Compound	Symmetry	Method	Formation energy from the elements [eV/atom]
monoclinic BiZn24V15O64	Cm, no. 8	ML-r2SCAN	-2.08
Sn2Mo3Pd4O12	P-1	ML-r2SCAN+rVV10	-1.53
monoclinic La8ScAl7Ag16Te32	P2_1, no. 4	ML-HSE06	-0.89
tetragonal LaSbO4	I4_1/a, no. 88	ML-r2SCANh	-2.53
monoclinic Hf3Ce2PaN6	C2/m, no. 12	ML-r2SCAN	-1.83
orthorhombic AgScSnS3	Cmcm, no. 63	ML-r2SCAN	-1.05
monoclinic K2UZrSe4	P2/m, no. 10	ML-r2SCAN+rVV10	-1.59
hexagonal HfSc4Fe6Pd4	P6_3/mmc, no. 194	ML-r2SCAN	-0.37
tetragonal SrYNiO4	I4mm, no. 107	ML-r2SCAN+U	-2.68
hexagonal MoPAuSe2S	P-6m2, no. 187	ML-HSE06+D3	-0.41
cubic Gd3Cr6In3Mo10Pd6	Fm-3m, no. 225	ML-r2SCAN	-0.09